A fitted model's guesses for known or invented materials:

With ML-r2SCAN, we obtain for Ba2Ga2SiO7 (Imm2) a κL (avg., isotopically pure, 300 K, r2SCAN-BTE) of 3 W/mK.